A fitted model's guesses for real and hypothetical materials.

At the ML-HSE06 hybrid DFT level, a Te self-interstitial in ordered Hg0.25Cd0.75Te (space group #121) (remark: further charges may be stable) shows a (0/+1) charge transition level above the VBM of 0.32 eV. According to ML-HSE06 hybrid DFT, F at the O position in Sr2ZnO3 (space group #62) (remark: further charges may be stable) has a (0/+1) charge transition level above the VBM of 4.29 eV. According to ML-r²SCAN with HSE06 band edges, Sb on Ge's site in MnGeTe2 (space group R-3m) (remark: further charges may be stable) has a (0/+1) charge transition level above the VBM of 0.45 eV. According to ML-HSE06 hybrid DFT, Be on B's site in Li3BO3 (space group P21/c) (remark: further charges may be stable) has a (0/+1) charge transition level above the VBM of 0.83 eV.